Estimates for ideal, clean interfaces

hexagonal TiB2(10-11)/hexagonal Ni3N(10-11) junction by estimated r²SCAN+rVV10 => work of separation W_sep 4.9 J/m²
hexagonal WN(10-10)/tetragonal Y2BiO2(101) junction by estimated r²SCAN+rVV10 => work of separation W_sep 1.3 J/m²
tetragonal Hf2Ge(101)/zircon-type GdVO4(110) junction by estimated r²SCAN+rVV10 (remark: this method failed a lab check: work of separation) => work of separation W_sep 1.8 J/m²
I4/mcm Nb5Si3(110) on P63/mcm Zr5Al3C(10-10) by estimated r²SCAN+rVV10 => work of separation W_sep 3.5 J/m²
fcc Th(110)/monoclinic ScNbO4(110) junction by estimated r²SCAN+rVV10 (remark: this method failed a lab check: work of separation) => work of separation W_sep 2.6 J/m²
monoclinic Ni3Sn4(20-1)/cubic FeRh(100) junction by estimated r²SCAN+rVV10 => work of separation W_sep 3.5 J/m²
Ce(111) deposited on In2O3(0001) (corundum structure) by estimated r²SCAN+rVV10 (remark: this method failed a lab check: a work of adhesion's change between two substrates) => work of separation W_sep 3 J/m²
SiO2(001) (I-42d)/α-ThSiO4(110) junction by estimated r²SCAN+rVV10 => work of separation W_sep 2.3 J/m²
cubic YH2(110)/orthorhombic ZnSiN2(010) junction by estimated r²SCAN+rVV10 (remark: this method failed a lab check: work of separation) => work of separation W_sep 1.7 J/m²
PbFCl-type NdSF(001)/tetragonal AlInAs2(001) [zincblende (100)] junction by estimated r²SCAN+rVV10 => work of separation W_sep 0.5 J/m²
hexagonal NbAu2(10-10)/tetragonal BaNb7O9(001) junction by estimated r²SCAN+rVV10 => work of separation W_sep 2.4 J/m²
orthorhombic ThS2(001)/cubic Rb2PtCl6(100) junction by estimated r²SCAN+rVV10 => work of separation W_sep 0.5 J/m²
tetragonal V5Si3(100)/orthorhombic SrCaSi(100) junction by estimated r²SCAN+rVV10 (remark: this method failed a lab check: work of separation) => work of separation W_sep 2.1 J/m²
tetragonal BaNb4O6(001)/C15 YRh2(100) junction by estimated r²SCAN+rVV10 => work of separation W_sep 2.1 J/m²
P21/m NbSe3(10-1) on P-3m1 AgScSe2(0001) by estimated r²SCAN+rVV10 (remark: this method failed a lab check: work of separation) => work of separation W_sep 0.6 J/m²
cubic TmAu(100)/rock-salt ThSe(100) junction by estimated r²SCAN+rVV10 => work of separation W_sep 1.8 J/m²
cubic Nb3Al2C(110)/cubic ScPt(110) junction by estimated r²SCAN+rVV10 => work of separation W_sep 3.2 J/m²
Ce(111) deposited on NbN(110) (rock salt type) by estimated r²SCAN+rVV10 (remark: this method has passed no lab check, and failed one on pairs that react) => work of separation W_sep 3.6 J/m²
Fm-3m LaMg3(110) on P63/mmc BaAgP(10-10) by estimated r²SCAN+rVV10 (remark: this method failed a lab check: work of separation) => work of separation W_sep 1.2 J/m²
R-3m PdCoO2(01-12) on F-43m InSb(110) by estimated r²SCAN+rVV10 (remark: this method failed a lab check: work of separation) => work of separation W_sep 1 J/m²
α-Pt2Si(101)/tetragonal MnF2(100) junction by estimated r²SCAN+rVV10 (remark: this method failed a lab check: work of separation) => work of separation W_sep 0.4 J/m²
hexagonal NbSe2(0001)/cubic HfRu(111) junction by estimated r²SCAN+rVV10 => work of separation W_sep 2.4 J/m²
tetragonal AgYTe2(101)/orthorhombic KCuO2(010) junction by estimated r²SCAN+rVV10 => work of separation W_sep 0.2 J/m²
tetragonal Ti5Se4(110)/orthorhombic NiSi(001) junction by estimated r²SCAN+rVV10 => work of separation W_sep 1.5 J/m²